Estimates, from a fitted model

# ML-estimated thermal conductivity λ [W/(m K)]; ML-estimated formation enthalpy [eV per atom]; ML-estimated melting point [K]
AsRhSb = 11 -0.48 1440
Hf5InSb2 = 6.1 -0.61 2051
CaCuS (Cmc21) = 2.8 -1.3 1458
CuCr1.21Sn0.79S4 = 1.3 -0.69 1267
scandium pyrogermanate = 7.2 -2.9 1873
Ca1.004Mg0.982Fe0.0109Al0.0001Mn0.003C2O6 = 5.7 -2.4 1309
PdS<sub>6</sub>Ti<sub>2</sub> (C2/m) = 10 -1.1 1246
Sb<sub>3</sub>TbV = 8 -0.61 1390